Pd2 S4 Tl1 (space group P21/m), (001) surface plane / ML-r2SCAN meta-GGA / E_surf: 0.11 J m⁻²
a-Zn29.4In12.8Al3.7O54.1 / ML-r²SCAN+rVV10 (remark: a learned potential made the glass) / material density: 5.82 g cm⁻³
Ga3 La4 O12 Rh1 (space group P-1) / ML-r²SCAN+U / CBM effective mass: 1.38 m_e
Hf1 Pb1 Pt1 (space group P-62c) / ML-r2SCAN meta-GGA / bulk resistivity at room temperature: 79 μΩ cm